The ML-estimated coefficient of thermal expansion associated with Na0.75Li2.25N is 24 10⁻⁶ K⁻¹.